Estimates for ideal, clean interfaces

| formula | method | remark | result |
|---|---|---|---|
| Fm-3m Cu(110) on C2/c CaGa4O7(110) | estimated r2SCAN+rVV10 | this method failed a lab check: work of separation | work per unit area to separate the interface into two free surfaces 1.61 J m⁻² |
| palmierite-type Sr₃V₂O₈ (0001) grown on orthorhombic Sr₂Sn (100) | estimated r2SCAN+rVV10 | - | work per unit area to separate the interface into two free surfaces 1.24 J m⁻² |
| Sc₂Si₂O₇ (110)/Al (111) interface | estimated r2SCAN+rVV10 | this method failed a lab check: a work of adhesion's change between two substrates | reversible work per unit area to separate the interface into two free surfaces 0.74 J m⁻² |
| I4/mmm Hf3Te2(001) on R-3m PdCoO2(0001) | estimated r2SCAN+rVV10 | - | work per unit area to separate the interface into two free surfaces 2.21 J m⁻² |
| P4/mmm CoPt(100) on P42/mnm IrO2(110) | estimated r2SCAN+rVV10 | - | work per unit area to separate the interface into two free surfaces 2.71 J m⁻² |
| B2 SmRh (110) grown on tetragonal Hf₃Ge₂ (100) | estimated r2SCAN+rVV10 | - | work per unit area to separate the interface into two free surfaces 3.08 J m⁻² |
| cubic Nb₃Sn (100) grown on hexagonal NiAs (101̄1) | estimated r2SCAN+rVV10 | - | work per unit area to separate the interface into two free surfaces 3.52 J m⁻² |
| TaN (101̄1) (P6̄2m) grown on tetragonal AgGaSe₂ (101) | estimated r2SCAN+rVV10 | this method failed a lab check: work of separation | work per unit area to separate the interface into two free surfaces 1.36 J m⁻² |
| cubic Fe (111) grown on orthorhombic PdSi (101) | estimated r2SCAN+rVV10 | - | work per unit area to separate the interface into two free surfaces 3.98 J m⁻² |
| Cmcm HfGe2(021) on Pm-3m VIr3(100) | estimated r2SCAN+rVV10 | - | work per unit area to separate the interface into two free surfaces 4.25 J m⁻² |
| WC-type ZrTe (101̄1) grown on tetragonal CdSnAs₂ (110) | estimated r2SCAN+rVV10 | this method failed a lab check: work of separation | work per unit area to separate the interface into two free surfaces 1.68 J m⁻² |
| P63mc ZnO(10-10) on Fm-3m LuN(100) | estimated r2SCAN+rVV10 | - | work per unit area to separate the interface into two free surfaces 1.58 J m⁻² |
| B2 NdCd (100) grown on B32 LiGa (100) | estimated r2SCAN+rVV10 | - | work per unit area to separate the interface into two free surfaces 1.81 J m⁻² |
| body-centered cubic Ta (100) grown on tetragonal BPO₄ (100) | estimated r2SCAN+rVV10 | this method failed a lab check: work of separation | work per unit area to separate the interface into two free surfaces 0.93 J m⁻² |
| cubic TbHg (111) grown on β-Ta₂N (0001) | estimated r2SCAN+rVV10 | - | work per unit area to separate the interface into two free surfaces 3.59 J m⁻² |
| rhombohedral Ti₂O₃ (0001) grown on cubic PdCu₃ (111) | estimated r2SCAN+rVV10 | - | work per unit area to separate the interface into two free surfaces 2.2 J m⁻² |